Crystal	Symmetry	Functional	Static εr
Ba2CoMoO6	C2/m	ML-r2SCAN+U and HSE06	24.1
GdGaTeO6	P-31c	ML-r²SCAN	12.9
Zn2SnSe4	No. 121	ML-r²SCAN	10.0
Zr7TiO16	No. 2	ML-HSE06	22.8
LiScBr4	No. 13	ML-r2SCAN and r2SCAN+rVV10	8.5
Bi2SiO5	C2/c	ML-PBE0	35.0
ZnAlAsSe	R3m	ML-r²SCAN	10.1
TlBiTe2	R-3m	ML-r2SCAN and r2SCAN+rVV10	97
Cu3POSe3	No. 8	ML-r²SCAN	12.1
RbAgO2	No. 71	ML-r²SCAN	7.1
HoSeF	No. 129	ML-r²SCAN	17.2
C13H15NO3	Cm	ML-r2SCAN+U, with HSE06's ε∞	3.68